Estimates, from a fitted model

For each compound: ML-estimated band gap [eV]; ML-estimated mean atomic volume [Å³ per atom]; ML-estimated elastic modulus [GPa]; ML-estimated formation enthalpy per atom [eV/atom]
Ga$_{0.796}$In$_{0.204}$As$_{0.15}$Sb$_{0.85}$: 0.55, 28.6, 76, -0.22
Cs$_2$Sn$_{0.95}$In$_{0.09}$I$_{5.91}$: 1.21, 44.4, 13.0, -1.1
YBiMo2S9: 1.27, 23.4, 46.6, -0.78
Zn$_2$BiGaSe$_{0.2}$S$_{4.8}$: 2.17, 22.1, 63, -0.77
TbYSe$_3$: 1.54, 25.3, 78, -2.1
Hg2.76Cd0.24AlS4Br: 2.42, 24.5, 40.0, -0.65
NaFe0.5Ga0.5O2: 2.91, 13.29, 87, -2.0
Ba3Br2O5Ru2: 0.92, 19.34, 73, -2.2